formula, symmetry, functional, vib. free energy (100 K) [meV per atom]
C6H6ClPO2, P21/m, ML-r2SCAN+rVV10, 188.8
Rb2Ca3S4, Ibam, ML-DFT (r2SCAN), 24.5
Y(H2PO4)3, R3c, ML-DFT (r2SCAN), 149.0
Rb3AgO2, Ibam, ML-DFT (r2SCAN), 21.0